Estimates for ideal, clean interfaces

Formula & Functional & Remark & Work of separation [J/m²] \\
\hline
As (0001) [R3̄m] on top of BAs (111)A [F4̄3m] & surrogate r²SCAN+rVV10 & this method failed a lab check: work of separation & 1.3 \\
Mo₂N (001) [I4₁/amd] on top of BeTe (110) [F4̄3m] & surrogate r²SCAN+rVV10 & this method failed a lab check: work of separation & 1.24 \\
Al (111) coating on rutile-structured GeO₂ (100) & surrogate r²SCAN+rVV10 & this method failed a lab check: a work of adhesion's change between two substrates & 1.49 \\
Fd-3m LiZn(100) on P6/mmm BaAg5(0001) & surrogate r²SCAN+rVV10 & - & 1.79 \\
Mo (110) [Im3̄m] on top of Bi₂Te₂S (0001) [R3̄m] & surrogate r²SCAN+rVV10 & this method failed a lab check: work of separation & 1.7 \\
Al (111) coating on ZrN (110) & surrogate r²SCAN+rVV10 & this method has passed no lab check, and failed one on pairs that react & 2.98 \\
Y(0001) on YVO4(110) (zircon structure) & surrogate r²SCAN+rVV10 & this method failed a lab check: a work of adhesion's change between two substrates & 2.17 \\
AgCuS (010) [Cmcm] on top of Na₂Se (110) [Fm3̄m] & surrogate r²SCAN+rVV10 & - & 0.69 \\
Co₂Al₉ (001) [P2₁/c] on top of WC (101̄0) [P6̄m2] & surrogate r²SCAN+rVV10 & - & 4.02 \\
BiCuS₂ (001) [Pnma] on top of AgScSe₂ (101̄2) [P3̄m1] & surrogate r²SCAN+rVV10 & - & 0.52 \\
BaNiO₃ (112̄0) [P6₃/mmc] on top of OsSi (100) [P2₁3] & surrogate r²SCAN+rVV10 & - & 2.09 \\
Ag (100) [Fm3̄m] on top of Sr₂Ru₃O₁₀ (101̄) [C2/m] & surrogate r²SCAN+rVV10 & - & 1.42 \\